Estimates, from a fitted model

ML-estimated ΔH_f [eV/atom]
K3AgTe2 | -1.0
CsAuCl<sub>4</sub> | -1.1
Eu<sub>3</sub>Bi<sub>2</sub>O<sub>6</sub> | -2.5
Sm<sub>2</sub>SPd<sub>2</sub> | -1.3
Rb<sub>3</sub>CdH<sub>5</sub> | -0.23
SrAl<sub>2.1</sub>Ni<sub>2.9</sub> | -0.43
Y<sub>2</sub>IrO<sub>5</sub> | -2.8
GdRe<sub>2</sub> | -0.16